Output of a DFT surrogate for known or invented materials (not first-principles results)

We ran ML-r2SCAN+rVV10 on the lutetium titanium telluride Lu₂TiTe₅ (space group Pnma) (remark: without LO-TO splitting) and found that its maximum zone-center phonon frequency (no LO-TO splitting) is 229 cm^-1.
When the cesium lithium iridium oxide Cs₂Li₂IrO₄ (space group C2/m) is calculated with ML-r²SCAN (remark: without LO-TO splitting), the maximum zone-center phonon frequency (no LO-TO splitting) is 731 cm^-1.
When Zn2SeS (space group Pna21) is calculated with ML-r2SCANh (remark: without LO-TO splitting), the maximum zone-center phonon frequency (no LO-TO splitting) is 317 cm^-1.
We ran ML-r²SCAN on KLi3Zn2Si2 (space group Imm2) (remark: without LO-TO splitting) and found that its maximum zone-center phonon frequency (no LO-TO splitting) is 423 cm^-1.
When Na₄CaIn(PO₄)₃ (space group R3c) is calculated with ML-HSE06 (remark: without LO-TO splitting), the maximum zone-center phonon frequency (no LO-TO splitting) is 1170 cm^-1.
When La13Ni2N6F11 (space group C2/m) is calculated with ML-PBEsol+U (remark: without LO-TO splitting), the maximum zone-center phonon frequency (no LO-TO splitting) is 454 cm^-1.
When the neodymium bismuth aluminum oxide NdBiAl₂O₆ (space group R3) is calculated with ML-r²SCAN (remark: without LO-TO splitting), the maximum zone-center phonon frequency (no LO-TO splitting) is 734 cm^-1.
When BaTmCuS3 (space group Pnma) is calculated with ML-r²SCAN (remark: without LO-TO splitting), the maximum zone-center phonon frequency (no LO-TO splitting) is 312 cm^-1.
We ran ML-r²SCAN on the rhodium sulfide Rh₃S₄ (space group C2/m) (remark: without LO-TO splitting) and found that its maximum zone-center phonon frequency (no LO-TO splitting) is 399 cm^-1.
When NpO₂F₂ (space group R3̄m) is calculated with ML-r2SCAN+rVV10 (remark: without LO-TO splitting), the maximum zone-center phonon frequency (no LO-TO splitting) is 1056 cm^-1.
When Sr₄Ca₄Ti₃V₃Ag₂O₂₄ (space group P1̄) is calculated with ML-r²SCAN (remark: without LO-TO splitting), the maximum zone-center phonon frequency (no LO-TO splitting) is 901 cm^-1.
We ran ML-r2SCAN+U on the bismuth iron platinum oxide BiFePtO₆ (space group P3̄1c) (remark: without LO-TO splitting) and found that its maximum zone-center phonon frequency (no LO-TO splitting) is 616 cm^-1.
When SrFeNbO5 (space group P-1) is calculated with ML-PBEsol+U (remark: without LO-TO splitting), the maximum zone-center phonon frequency (no LO-TO splitting) is 854 cm^-1.
When Na₅Mg₅As₅S₁₂O₈ (space group I4̄) is calculated with ML-HSEsol (remark: without LO-TO splitting), the maximum zone-center phonon frequency (no LO-TO splitting) is 855 cm^-1.
We ran ML-r²SCAN on Sr₃CaLuB₃O₁₀ (space group P1̄) (remark: without LO-TO splitting) and found that its maximum zone-center phonon frequency (no LO-TO splitting) is 1312 cm^-1.
We ran ML-r²SCAN on HgGe₉Te₈ (space group Pmmm) (remark: without LO-TO splitting) and found that its maximum zone-center phonon frequency (no LO-TO splitting) is 164 cm^-1.
When Sb₂OTe₂ (space group R3) is calculated with ML-r²SCAN (remark: without LO-TO splitting), the maximum zone-center phonon frequency (no LO-TO splitting) is 470 cm^-1.
We ran ML-r²SCAN on Zr3Ta6Sb4As2 (space group P4/mmm) (remark: without LO-TO splitting) and found that its maximum zone-center phonon frequency (no LO-TO splitting) is 253 cm^-1.
When intermetallic Ag₂Al₉ (space group P2₁/c) is calculated with ML-r²SCAN (remark: without LO-TO splitting), the maximum zone-center phonon frequency (no LO-TO splitting) is 361 cm^-1.
When La2MgCO6 (space group R-3) is calculated with ML-r²SCAN (remark: without LO-TO splitting), the maximum zone-center phonon frequency (no LO-TO splitting) is 1088 cm^-1.
We ran ML-r2SCAN+D4 on Bi4Te4O11S (space group C2) (remark: without LO-TO splitting) and found that its maximum zone-center phonon frequency (no LO-TO splitting) is 762 cm^-1.
When intermetallic Co₃Pd₂₄Pt₈Rh (space group I4/mmm) is calculated with ML-r²SCAN (remark: without LO-TO splitting), the maximum zone-center phonon frequency (no LO-TO splitting) is 235 cm^-1.
When the barium titanium manganese oxide BaTi₂MnO₆ (space group Cm) is calculated with ML-HSE06 (remark: without LO-TO splitting), the maximum zone-center phonon frequency (no LO-TO splitting) is 779 cm^-1.
We ran ML-r2SCAN+U on Sr2CaMg3F12 (space group P212121) (remark: without LO-TO splitting) and found that its maximum zone-center phonon frequency (no LO-TO splitting) is 552 cm^-1.